Note: every value here is a machine-learned estimate of the named method's result; none was calculated or measured. Some random noise has been added.

In this work, the work of separation after relaxation for the Ag(001)/TiC(001) (rock salt type) junction incorporating 9.4 atoms/nm² of B (remark: not checked against measurements) at the estimated r2SCAN level is 1.83 J/m².
Entry for an interface holding 7.7 O atoms per square nanometre between Ag(111) and SrO-terminated SrTiO3(001) (cubic perovskite type) (remark: not checked against measurements): estimated r2SCAN relaxed work of separation = about 0.81 J/m².
In this work, the work of separation after relaxation for Au(111) on IrO2(110) (rutile type) with a sheet density of 1.3e15 F atoms per cm² trapped beneath the film (remark: this method has passed no lab check, and failed one on pairs that react) at the estimated r2SCAN+rVV10 level is 2.1 J/m².
If you need the work of separation after relaxation for the Pd(111)/MoB(112) (α-MoB type) boundary decorated with a sheet density of 3.5e14 Si atoms per cm² (remark: this method has passed no lab check, and failed one on pairs that react), estimated r2SCAN+rVV10 gives about 3.2 J/m².
Q: What is the estimated r2SCAN+rVV10 relaxed separation energy per unit area for Ni(001) in contact with Ta-terminated TaN(0001) (ε-TaN structure) across an interface containing C at 0.20 monolayer coverage (remark: this method has passed no lab check, and failed one on pairs that react)? A: 5.6 J/m².
Result for NiAl(110) deposited over an amount of Mg equivalent to 0.56 ML on K-terminated KMgF3(001) (cubic perovskite type) (remark: not checked against measurements), estimated r2SCAN level, impurity-modified work of separation: 0.2 J/m².
Here the separation energy per unit area (after relaxation, impurity kept on the side that minimizes the energy) for Be(0001) deposited over 5.9e14 atoms/cm² of Cl on MgF2(101) (rutile type) (remark: not checked against measurements) is given by estimated r2SCAN as 0.08 J/m².
